Surrogate-model predictions

3C-SiC, Be_Si-N_i complex / ML-estimated HSE06 (remark: shallow levels aren't counted) / transition level below conduction band (+2/+1) 2.14 eV